To the reader: each result here is what a machine-learned model estimates the named functional would give, not a calculation or measurement. Some random noise has been added.

The ML-predicted hybrid DFT (HSE06) result for the pair stabilization energy (energy saved by combining two neutral defects into a neutral complex) of Br on the Se sublattice and In substituting for W side by side in WSe₂ monolayer is 1.78 eV.
Density functional theory with ML-predicted hybrid DFT (HSE06) puts the E_bind (isolated defects minus complex) for neutral pair from neutral constituents for a C–Ta defect pair (C_As–Taᵢ) in CuAu-I ordered GaInAs₂ (modeled as an ordered alloy) at about 2.0 eV.
As for a film of Sn(100) on baddeleyite-type HfO₂(001) with 3.8 atoms of S per square nanometre at the interface (remark: not checked against measurements), the relaxed adhesion energy (work per area to split the interface, minimized over which surface keeps the impurity) with ML-predicted DFT (r2SCAN) comes out at 0.57 J m-2.
ML-predicted DFT (r2SCAN) | Cd(0001) on B-terminated AlB₂(0001) with Si impurities at 1.1e15 cm⁻² trapped beneath the film (remark: not checked against measurements) | relaxed work of separation | about 0.53 J m-2
